A fitted model's guesses for possibly hypothetical materials (not calculations).

[ML-r²SCAN] O8P2SrTh (I-4m2, #119): hydrostatic pressure coefficient of the energy gap = 48 meV/GPa
[ML-r2SCAN+rVV10] S3Sr4Te (P2/c, #13): hydrostatic pressure coefficient of the energy gap = -53 meV/GPa
[ML-r²SCAN] GeMoO8Ra3 (R3m, #160): hydrostatic pressure coefficient of the energy gap = 1 meV/GPa
[ML-r²SCAN] lutetium cobaltite (Pnma, #62): hydrostatic pressure coefficient of the energy gap = 3 meV/GPa
[ML-r2SCAN+rVV10] C11H11BaNO7 (P-1, #2): hydrostatic pressure coefficient of the energy gap = -94 meV/GPa
[ML-r²SCAN] Ni2O6SbTb (Fm-3m, #225) (remark: 4f levels left out): hydrostatic pressure coefficient of the energy gap = 31 meV/GPa
[ML-r2SCAN+rVV10] KLuGeSe3 (P21/m): hydrostatic pressure coefficient of the energy gap = -30 meV/GPa
[ML-r2SCAN+rVV10] AgCd2GaTe4 (I-42m): hydrostatic pressure coefficient of the energy gap = 73 meV/GPa